junction between ZnTe and Al0.75Ga0.25As0.0625Sb0.9375, (110) orientation, at the in-plane lattice constant of InP
functional: ML-HSE06 + spin-orbit coupling
remark: this method failed a lab check
VBO (ZnTe relative to Al0.75Ga0.25As0.0625Sb0.9375): -0.5 eV